PdCu/ZnS(110) interface
functional: ML-DFT (r2SCAN)
interface energy: 0.97 J m-2

fcc Pd(100)/trigonal SrSb₂O₆(101̄1) interface
functional: ML-r²SCAN+rVV10 with HSE06 band edges
remark: this method failed a lab check
Schottky barrier to the conduction band: 1.39 eV